None of the values below was calculated or measured; each is a machine-learned estimate of what the named method would yield. Some random noise has been added.

The ML-DFT-r2SCAN result for the best-site segregation energy (interface minus semiconductor interior) of the Ga_Si substitutional defect at the buried interface of Nb-covered Si(001) (remark: an idealized interface) is -1.39 eV.
The table lists the ML-DFT-r2SCAN solute segregation energy (energy with the dopant at its preferred interface site less that with it in the semiconductor) for the S interstitial at an interface site in the Gd3Si5/Ge(111) stack (remark: an idealized interface) as -4.7 eV.
Next is substitutional Te on the Si site at the interface of Si(001) with an overlayer of La5Si3 (relaxed from COD 1531377) (remark: an idealized interface), where ML-DFT-r2SCAN puts the interfacial dopant segregation energy at -2.68 eV.
[ML-DFT-r2SCAN] The interfacial segregation energy for vanadium at an interstitial site at the interface of SiGe(001) with an overlayer of a-Al0.9Mg0.1O1.45 (remark: an idealized interface; a learned potential made the glass) is about -2.3 eV.
In the ML-DFT-r2SCAN description of the B_Si substitutional defect placed at the a-Y0.6B0.4O1.5-on-Si(001) interface (remark: an idealized interface; a learned potential made the glass), the segregation energy (dopant energy at the best interface site minus that inside the semiconductor) is -0.2 eV.
In this work, the segregation energy per dopant atom for an interface between Y3Si5 and SiGe(110) containing interstitial Mn (remark: an idealized interface) at the ML-DFT-r2SCAN level is -1.77 eV.
For a single C atom replacing Ge located at the Ge(110)/NbSi2 boundary (remark: an idealized interface), the ML-DFT-r2SCAN segregation energy (dopant energy at the best interface site minus that inside the semiconductor) is -0.6 eV.
With exchange and correlation described by ML-DFT-r2SCAN, the bulk-to-interface segregation energy for a substitutional Se atom at the SiGe(001) face beneath a layer of a-Si0.6Ca0.4O1.16N0.29 (remark: an idealized interface; a learned potential made the glass) is -1.07 eV.
This section concerns substitutional Sn placed at the Nb (bcc)-on-SiGe(110) interface (remark: an idealized interface), whose dopant segregation energy (positive if the dopant prefers the semiconductor interior to every interface site) in ML-DFT-r2SCAN is 0.04 eV.
Property: dopant segregation energy; system: an interstitial Pt atom at the Si(111) face beneath a layer of Pt2Si (ThH2 type) (remark: an idealized interface); ML-DFT-r2SCAN value: -1.32 eV.
For interstitial F in the interfacial region of Mo (bcc)/Si(001) (remark: an idealized interface), the ML-DFT-r2SCAN solute segregation energy (energy with the dopant at its preferred interface site less that with it in the semiconductor) is -0.8 eV.
Q: What is the ML-DFT-r2SCAN segregation energy per atom (most stable interface position minus a position inside the semiconductor) for the S-on-Ge substitution at the boundary between Ge(001) and a film of a-SiO2 (remark: an idealized interface; a learned potential made the glass)? A: about -1.5 eV.
Estimated bulk-to-interface transfer energy (dopant energy at the best interface site minus that in the semiconductor) for interstitial Nb at the interface that SiGe(001) forms with Rh (remark: an idealized interface) (ML-DFT-r2SCAN): -2.89 eV.
As for a-ErLaO3 on Si(001) with the Zn interstitial at the interface (remark: an idealized interface; a learned potential made the glass), the segregation energy (negative when the best interface site is more stable than a site inside the semiconductor) with ML-DFT-r2SCAN comes out at about -2.0 eV.
The ML-DFT-r2SCAN result for the interface segregation energy of one Hf atom in an interstitial position at the Si(001) face beneath a layer of alpha-FeSi2 (tetragonal) (remark: an idealized interface) is -2.98 eV.
Going by ML-DFT-r2SCAN, the interface segregation energy (referenced to the dopant inside the semiconductor, negative if the best interface site attracts it) for a substitutional Te atom at the interface that Si3Ge(001) forms with a-Y2Zr2O7 (remark: an idealized interface; a learned potential made the glass) should be -1.5 eV.
